Learned estimates of DFT results for known or invented materials (not simulated directly):

triclinic Mg₆Sn₇O₂₀ (space group P1̄, no. 2), Sn interstitial (Snᵢ), in the growth environment that most promotes this defect
functional: ML-r2SCAN with HSE06 band edges
remark: further charges may be stable
formation energy with Fermi level in mid gap: -0.04 eV

trigonal LaGeSbO₆ (space group P312, no. 149)
functional: ML-r²SCAN
formation energy: -2.37 eV/atom

In(101)/Al-ended LiAlO₂(101) (γ-LiAlO2 type)
functional: ML-r2SCAN+rVV10 with HSE06 band edges
electron barrier: 2.76 eV

monoclinic NaTbTi₂O₇·2H₂O (space group P2₁/c, no. 14)
functional: ML-r²SCAN
hole mass: 6.3 m_e

a-Si₀.₆₄Sr₀.₂₅La₀.₁₁O₀.₉N₀.₅₃
functional: ML-r²SCAN
remark: a learned potential made the glass
formation energy: -2.41 eV/atom

triclinic Sn₁₆AuZr₁₂Ti₃O₄₈ (space group P1, no. 1), (102̄) face
functional: ML-r²SCAN
surface energy: 0.71 J/m2

monoclinic AgGaTeSe (space group Cc, no. 9), interstitial Ni (Niᵢ), in the growth environment that most promotes this defect
functional: ML-r2SCAN+rVV10 with HSE06 band edges
remark: further charges may be stable
formation energy with Fermi level in mid gap: 1.52 eV

monoclinic Ba₂GaO₃ (space group P2₁, no. 4)
functional: ML-r²SCAN
static dielectric constant: 19.4

Fm-3m Co(111) on Fm-3m KI(110)
functional: ML-r2SCAN+rVV10
remark: this method failed a lab check
work of separation: 0.58 J/m²

trigonal Si₁₉P₄ (space group P3m1, no. 156), (022̄1) face
functional: ML-r²SCAN
surface energy: 1.36 J/m2

triclinic CaZn₁₅Si₈O₄₀ (space group P1, no. 1), one zinc and one silicon atom with their lattice sites swapped, charge: 0
functional: ML-r²SCAN
energy to exchange two nearby atoms: 2.30 eV

cubic SrBe₃Te₄ (space group P4̄3m, no. 215), (110) face, from the bulk band edges
functional: ML-HSE06
ionization potential: 5.05 eV

half-Heusler ScRhTe
functional: ML-HSE06
predicted band gap: 1.09 eV

orthorhombic silver metasilicate (space group P2₁2₁2₁, no. 19), substitutional P impurity at the Si site (P_Si)
functional: ML-HSE06
remark: further charges may be stable
transition level above valence band (0/-1): 2.17 eV

tetragonal LiY₁₂Zn₂Ag₂Bi (space group P4̄, no. 81), (100) face
functional: ML-r2SCAN+rVV10
work function: 3.21 eV

TaGeSb (space group P4/nmm), (001) surface
functional: ML-r²SCAN
adsorption energy of H by r2SCAN: 0.05 eV